Estimates, from a fitted model

Columns: ML-estimated characteristic Debye temperature [K]; ML-estimated bulk modulus [GPa]; ML-estimated formation enthalpy [eV per atom]
As2Cu4Y | 280, 97, -0.46
AgRbTe3Zr | 150, 26.6, -0.91
PTeYb (P63mc, No. 186) | 210, 54, -1.17
AlHfNTi3 | 450, 162, -0.94
Co0.77Fe1.23CrGa | 420, 172, -0.14
SrV2Al9 | 490, 89, -0.24
Cu2ZnGe0.15Si0.85Se4 | 270, 73, -0.50
Mo5Si0.6P2.4 | 440, 253, -0.49